Estimates from a network trained on simulations

ML-r2SCAN with HSE06 band edges gives TiSb2 on Si(001) (remark: this method failed a lab check) an electron barrier of 0.40 eV.

ML-r2SCAN with HSE06 band edges gives the BeTe (001)/CrB interface (remark: this method failed a lab check) an electron barrier of 2.01 eV.

ML-r2SCAN with HSE06 band edges gives the ZnO (10-10)/Hf₅Si₃ interface (remark: this method failed a lab check) an electron barrier of -0.26 eV.

ML-r2SCAN with HSE06 band edges gives Y5Sn3 on AlSb(001) (remark: this method failed a lab check) an electron barrier of 0.65 eV.